Surrogate-model predictions

- Si, substitutional titanium adjacent to substitutional palladium (TiSi–PdSi): ML-predicted HSE (remark: shallow levels aren't counted) (0/-1) CTL above the VBM 0.92 eV
- β-SiC, antimony dopant on a carbon site adjacent to a bismuth dopant on a carbon site (SbC–BiC): ML-estimated HSE (remark: shallow levels aren't counted) (+3/+2) CTL above the VBM 0.02 eV
- α-Al₂O₃ (R3̄c), copper interstitial adjacent to a beryllium dopant on an aluminum site (Cuᵢ–Be_Al): ML-estimated HSE (remark: shallow levels aren't counted) (+2/+1) CTL above the VBM 1.18 eV
- InGaZnO4 (P2/m), Na on Ga's site next to Si on Ga's site, an ordered alloy: ML-HSE (remark: shallow levels aren't counted) (+1/0) CTL above the VBM 0.48 eV
- HfZrO₄ (Pc), scandium dopant on a hafnium site adjacent to a gallium dopant on a zirconium site (ScHf–GaZr), ordered alloy phase: surrogate HSE (remark: shallow levels aren't counted) (+1/0) CTL above the VBM 0.58 eV
- monoclinic HfO2 (P21/c), Fe on Hf's site next to Sn on Hf's site: estimated HSE (remark: shallow levels aren't counted) (+1/0) CTL above the VBM 0.75 eV
- monoclinic ZrO₂, cadmium dopant on a zirconium site adjacent to a barium dopant on a zirconium site (CdZr–BaZr): ML-HSE (remark: shallow levels aren't counted) (-1/-2) CTL above the VBM 1.16 eV
- tetragonal SrTiO₃, chlorine interstitial adjacent to a carbon dopant on an oxygen site (Clᵢ–C_O): ML-HSE (remark: shallow levels aren't counted) (-1/-3) CTL above the VBM 2.99 eV
- hafnon (HfSiO₄), nitrogen interstitial adjacent to a sodium dopant on a silicon site (Nᵢ–Na_Si): ML-HSE (remark: shallow levels aren't counted) (-4/-5) CTL above the VBM 5.87 eV
- beta-Si₃N₄ (P6₃/m), lanthanum dopant on a silicon site adjacent to a gallium dopant on a silicon site (LaSi–GaSi): ML-estimated HSE (remark: shallow levels aren't counted) (0/-1) CTL above the VBM 1.09 eV
- AlN, tantalum dopant on an aluminum site adjacent to a gallium dopant on an aluminum site (TaAl–GaAl): surrogate HSE (remark: shallow levels aren't counted) (+1/0) CTL above the VBM 4.34 eV
- BN (F-43m), Li-on-B substitution next to a Zn-on-B substitution: surrogate HSE (remark: shallow levels aren't counted) (-2/-3) CTL above the VBM 3.13 eV
- GaAs, manganese interstitial adjacent to a chlorine dopant on an arsenic site (Mnᵢ–Cl_As): estimated HSE (remark: shallow levels aren't counted) (+1/0) CTL above the VBM 1 eV
- rutile SnO2 (P42/mnm), Lu on Sn's site next to Mg on Sn's site: surrogate HSE (remark: shallow levels aren't counted) (-1/-2) CTL above the VBM 1.68 eV
- zinc-blende SiGe (F-43m), Re on Ge's site next to interstitial N, an ordered alloy: surrogate HSE (remark: shallow levels aren't counted) (+1/0) CTL above the VBM 0.52 eV
- wurtzite GaN (P63mc), As on N's site next to K on Ga's site: estimated HSE (remark: shallow levels aren't counted) (-1/-2) CTL above the VBM 2.01 eV